Output of a DFT surrogate for real and hypothetical materials (not first-principles results):

1. InIr(BO3)2 (space group R-3): ML-HSE06 hybrid DFT estimated E_gap 3.79 eV
2. SrCa2S3 (space group P-3m1), temperature: 300 K: ML-r²SCAN+rVV10 monoisotopic lattice thermal conductivity 9.9 W/mK
3. P42/nmc ZrO2(101) grown on C2/c SrGeO3(10-1): ML-r²SCAN+rVV10 with HSE06 band edges valence band discontinuity ΔE_v (positive if higher in the film) 0.46 eV
4. Mg2FeCo4SiB2O14 (space group F-43m): ML-r²SCAN+U, with HSE06's ε∞ static dielectric constant ε_0 9.3
5. CaLaPtIn (space group Cmc21): ML-r2SCAN meta-GGA bulk modulus B_0 57 GPa
6. Ti4N3 (space group P63mc): ML-r²SCAN+rVV10 ΔH_f -1.81 eV/atom
7. SrRuO3 (space group P63/mmc), one strontium and one ruthenium atom with their lattice sites swapped, charge: 0: ML-r2SCAN meta-GGA swap energy ΔE_swap for two nearby atoms 5.20 eV
8. Ca3Te2Se (space group Cmme), (201) surface: ML-r²SCAN+rVV10 ionization potential (IP) 4.84 eV
9. LiLuTeS (space group R3m), one lithium and one lutetium atom with their lattice sites swapped, charge: 0: ML-r2SCAN meta-GGA swap energy ΔE_swap for two nearby atoms 0.95 eV
10. Li2Se3 (space group P-3m1): ML-r2SCAN meta-GGA room-temperature resistivity 50 micro-ohm cm
11. Li7O2(NbO4) (space group P21), (012)-oriented surface: ML-r2SCAN meta-GGA surface energy per unit area 0.79 J/m2
12. SrSnF6 (space group P312): ML-r²SCAN+U and HSE06 static dielectric constant ε_0 5.23